Machine-learning estimates, not calculations

According to ML-r2SCAN+rVV10, MgO2H2(0001) deposited on SiS2(100) has a work of separation of 0.14 J/m².

According to ML-r2SCAN+rVV10, Ir3Ge7(100) deposited on CrO2(100) has a work of separation of 1.46 J/m².

According to ML-r2SCAN+rVV10, Pnma IrSi(101) on I-4 BPO4(100) (remark: this method failed a lab check: work of separation) has a work of separation of 0.46 J/m².

At the ML-r2SCAN+rVV10 level, CaMoO4(101) deposited on Ca3SnO(110) shows a work of separation of 1.15 J/m².

According to ML-r2SCAN+rVV10, MgAg(100) deposited on SiC2N4(100) (remark: this method failed a lab check: work of separation) has a work of separation of 1.58 J/m².

According to ML-r2SCAN+rVV10, Mg(0001) on B-ended TaB2(0001) (aluminium diboride structure) (remark: this method has passed no lab check, and failed one on pairs that react) has a work of separation of 2.72 J/m².

According to ML-r2SCAN+rVV10, Os(0001) on MoSi-ended Mo3Si(001) (A15 structure) (remark: this method has passed no lab check, and failed one on pairs that react) has a work of separation of 4.93 J/m².

According to ML-r2SCAN+rVV10, I-42d AgAlSe2(101) on I-42d CuGaTe2(110) has a work of separation of 0.31 J/m².

According to ML-r2SCAN+rVV10, GaF3(01-12) deposited on AlN(10-10) has a work of separation of 1.65 J/m².

At the ML-r2SCAN+rVV10 level, SiTe2(0001) deposited on Nb3Sn(111) shows a work of separation of 2.89 J/m².

At the ML-r2SCAN+rVV10 level, P63/mmc Ru2B3(10-10) on Fm-3m SrF2(110) (remark: this method failed a lab check: work of separation) shows a work of separation of 1.04 J/m².

At the ML-r2SCAN+rVV10 level, MgPd(110) deposited on TaN(10-11) [P-62m] shows a work of separation of 2.36 J/m².

According to ML-r2SCAN+rVV10, Mo5Si3(110) deposited on Ni(111) has a work of separation of 4.22 J/m².

According to ML-r2SCAN+rVV10, Fd-3m C(100) on P4/mmm K2PtCl4(001) has a work of separation of 0.29 J/m².

According to ML-r2SCAN+rVV10, SrSe(100) deposited on Rb2PtS2(001) has a work of separation of 0.27 J/m².

At the ML-r2SCAN+rVV10 level, IrO2(110) deposited on AlSb(110) (remark: this method failed a lab check: work of separation) shows a work of separation of 2.19 J/m².

At the ML-r2SCAN+rVV10 level, NiB(010) deposited on La10Si8O3(10-10) shows a work of separation of 2.21 J/m².

According to ML-r2SCAN+rVV10, TlAgTe(001) deposited on GaAsO4(0001) has a work of separation of 0.97 J/m².

According to ML-r2SCAN+rVV10, Rb2S3(010) deposited on ZnAl2Se4(100) has a work of separation of 0.29 J/m².

According to ML-r2SCAN+rVV10, P6/mmm NbAu2(11-20) on P63/mmc Lu(10-11) has a work of separation of 3.77 J/m².

According to ML-r2SCAN+rVV10, the TiN(001)–CaO(001) (rock salt structure) interface (remark: this method failed a lab check: a work of adhesion's change between two substrates) has a work of separation of 0.69 J/m².

According to ML-r2SCAN+rVV10, NdB6(111) deposited on bcc W(110) has a work of separation of 3.46 J/m².

At the ML-r2SCAN+rVV10 level, Nb2Se3(10-1) deposited on InSe(0001) [P63/mmc] (remark: this method failed a lab check: work of separation) shows a work of separation of 0.26 J/m².

According to ML-r2SCAN+rVV10, Pm-3m TaIr3(100) on Fm-3m ThN(100) has a work of separation of 3.54 J/m².

At the ML-r2SCAN+rVV10 level, TbZn(110) deposited on HfB2(10-11) shows a work of separation of 2.86 J/m².

According to ML-r2SCAN+rVV10, PtSi(101) deposited on Ni3Sn4(100) has a work of separation of 2.98 J/m².

According to ML-r2SCAN+rVV10, RbPrSe2(10-11) deposited on BeTe(110) has a work of separation of 0.21 J/m².

At the ML-r2SCAN+rVV10 level, Hf5Ge3(10-11) deposited on CoSi2(111) shows a work of separation of 3.36 J/m².

According to ML-r2SCAN+rVV10, Ba3SnO(110) deposited on MoC(11-20) has a work of separation of 1.25 J/m².

At the ML-r2SCAN+rVV10 level, Hf5Si3(10-10) deposited on Si(110) (remark: this method failed a lab check: work of separation) shows a work of separation of 3.72 J/m².

At the ML-r2SCAN+rVV10 level, CoB(001) deposited on NiAs(10-11) shows a work of separation of 3.26 J/m².

According to ML-r2SCAN+rVV10, MgSiN2(010) deposited on Ca2Ta2O7(100) has a work of separation of 1.49 J/m².